We used a machine-learned model to estimate what the named method would give for every value below; these are not calculations or measurements. Some random noise has been added.

The ML-predicted r2SCAN result for the segregation energy of carbon at an interstitial site at the boundary between Si(100) and a film of Ni3Sb (remark: an idealized interface) is -2.1 eV.
With the ML-predicted r2SCAN functional, the relaxed work of separation (cost per unit area of detaching the film, with the impurity on the more favourable face) for ScB2(10-11) (aluminium diboride structure) coated with RuAl(110), with oxygen at a dose of 1.2e15 cm^-2 at the boundary (remark: not checked against measurements) works out to 0.3 J/m^2.
Within ML-predicted r2SCAN, the relaxed film-substrate work of separation for CuPd(110) on SiO2(111) (α-cristobalite structure) with 1/3 ML of nitrogen between them (remark: not checked against measurements) comes to about 0.4 J/m^2.
The ML-predicted r2SCAN prediction for the bulk-to-interface segregation energy of boron substituting for Si at the buried interface of FeB4-covered SiGe(100) (remark: an idealized interface) is -0.6 eV.
For an extra ruthenium atom between lattice sites at the buried interface of ScGe-covered Si(100) (remark: an idealized interface), ML-predicted r2SCAN gives the bulk-to-interface transfer energy (dopant energy at the best interface site minus that in the semiconductor) as -2.40 eV.
Next is the Ga(010)/CaTiO3(001) (orthorhombic perovskite structure) boundary decorated with oxygen at a coverage of 1.57 ML (remark: not checked against measurements), where ML-predicted r2SCAN puts the separation energy per unit area (after relaxation, impurity kept on the side that minimizes the energy) at 1.3 J/m^2.
Question: For the Cu-N pair (Cu_i–N_i) in alpha-quartz silicon dioxide, what is the E_bind (neutral pair from neutral constituents, positive = bound) in ML-predicted HSE06? Answer: 4.4 eV.
Note that the ML-predicted r2SCAN+rVV10 separation energy per unit area (after relaxation, impurity kept on the side that minimizes the energy) for ZrO2(111) (baddeleyite structure) coated with In(101), with sulfur at an areal density of 6.1 nm^-2 at the boundary (remark: this method failed a lab check: a work of adhesion's change between two substrates) is 0.7 J/m^2.
Applied to Nb_{i}–La_{In} in bixbyite indium oxide, ML-predicted HSE06 gives the pairing energy for neutral defects (> 0 is attractive) as 0.18 eV.
